Estimates for ideal, clean interfaces

P4/mmm CoPt(101) on P21/m Nb2Se3(10-1) by ML-predicted r²SCAN+rVV10 -> W_sep 1.3 J m-2
hexagonal Nb3Se4(10-10) deposited on C15 PrMg2(110) by ML-predicted r²SCAN+rVV10 -> W_sep 1.8 J m-2
rhombohedral LaCuO3(01-12) deposited on fcc Pd(110) by ML-predicted r²SCAN+rVV10 -> W_sep 2.5 J m-2
L12 NbRh3(100) deposited on cubic RbI(100) by ML-predicted r²SCAN+rVV10 (remark: this method failed a lab check: work of separation) -> W_sep 0.8 J m-2
L21 Co2MnAl(111) deposited on hexagonal MoSe2(0001) by ML-predicted r²SCAN+rVV10 (remark: this method failed a lab check: work of separation) -> W_sep 1.4 J m-2
hexagonal WC(10-10) deposited on cubic TbNiSb(110) by ML-predicted r²SCAN+rVV10 (remark: this method failed a lab check: work of separation) -> W_sep 2.9 J m-2
CaCu5-type YCo5(10-10) deposited on cubic Cu3Au(100) by ML-predicted r²SCAN+rVV10 -> W_sep 3.6 J m-2
P4132 Nb3Al2C(100) on I41/a CaMoO4(112) by ML-predicted r²SCAN+rVV10 (remark: this method failed a lab check: work of separation) -> W_sep 1.8 J m-2
monoclinic Pt6Si5(001) deposited on zinc-blende ZnTe(100) by ML-predicted r²SCAN+rVV10 (remark: this method failed a lab check: work of separation) -> W_sep 1.3 J m-2
L12 VRh3(100) deposited on orthorhombic CoGe2(201) by ML-predicted r²SCAN+rVV10 -> W_sep 4.2 J m-2
orthorhombic Y3Ge5(001) deposited on hexagonal Cd(10-10) by ML-predicted r²SCAN+rVV10 -> W_sep 1.3 J m-2
tetragonal Cu2HgSiTe4(001) deposited on tetragonal CdZnTe2(112) [zincblende (110)] by ML-predicted r²SCAN+rVV10 -> W_sep 0.3 J m-2
cubic Mo3Ge(100) deposited on cubic Cu3NbS4(100) by ML-predicted r²SCAN+rVV10 (remark: this method failed a lab check: work of separation) -> W_sep 1.9 J m-2
film of Hf(0001) on B-terminated aluminium diboride-type AlB2(0001) by ML-predicted r²SCAN+rVV10 (remark: this method has passed no lab check, and failed one on pairs that react) -> W_sep 5.3 J m-2
hexagonal MoN(10-10) deposited on tetragonal NbAs(001) by ML-predicted r²SCAN+rVV10 -> W_sep 4.6 J m-2
tetragonal YB4(100) deposited on rock-salt HoAs(100) by ML-predicted r²SCAN+rVV10 -> W_sep 1.5 J m-2
monoclinic NbSb2(001) deposited on cubic YZn(100) by ML-predicted r²SCAN+rVV10 -> W_sep 2.6 J m-2
P-6m2 ZrTe(11-20) on Fd-3m Si(100) by ML-predicted r²SCAN+rVV10 (remark: this method failed a lab check: work of separation) -> W_sep 2.1 J m-2
fcc Ag(111) deposited on cubic LaPb3(100) by ML-predicted r²SCAN+rVV10 -> W_sep 1.6 J m-2
hexagonal CdS(0001)A deposited on trigonal Nd2O2S(0001) by ML-predicted r²SCAN+rVV10 -> W_sep 0.7 J m-2
hexagonal ZnO(11-20) deposited on monoclinic NiPS3(001) by ML-predicted r²SCAN+rVV10 -> W_sep 0.4 J m-2
R-3m NaYS2(0001) on P63mc ZnS(0001)B by ML-predicted r²SCAN+rVV10 -> W_sep 0.4 J m-2
P63/mmc Ti2InN(0001) on Pna21 CdP2(100) by ML-predicted r²SCAN+rVV10 (remark: this method failed a lab check: work of separation) -> W_sep 2.5 J m-2
cubic LaRh2(110) deposited on AuCu3-type TmIn3(110) by ML-predicted r²SCAN+rVV10 -> W_sep 3.1 J m-2
tetragonal FePd(001) deposited on TiSi2(010) (Cmcm) by ML-predicted r²SCAN+rVV10 -> W_sep 4.7 J m-2
P63/mcm Hf5Si3(10-10) on Fm-3m NiSi2(110) by ML-predicted r²SCAN+rVV10 -> W_sep 3.7 J m-2
Os(0001) on LaPO4(010) (monazite structure) by ML-predicted r²SCAN+rVV10 (remark: this method failed a lab check: a work of adhesion's change between two substrates) -> W_sep 0.7 J m-2
film of Ce(001) on B-type pentoxide-type Ta2O5(110) by ML-predicted r²SCAN+rVV10 (remark: this method failed a lab check: a work of adhesion's change between two substrates) -> W_sep 2.3 J m-2
trigonal Zr5Te6(11-20) deposited on cubic TmAu(110) by ML-predicted r²SCAN+rVV10 -> W_sep 1.7 J m-2
B2 YAg(110) deposited on α-CdP2(010) by ML-predicted r²SCAN+rVV10 (remark: this method failed a lab check: work of separation) -> W_sep 1.7 J m-2
B2 YAg(110) deposited on anti-ThCr2Si2-type Gd2BiO2(101) by ML-predicted r²SCAN+rVV10 -> W_sep 2 J m-2
orthorhombic HfTe5(021) deposited on MAX-phase Ti2GaN(0001) by ML-predicted r²SCAN+rVV10 -> W_sep 2.5 J m-2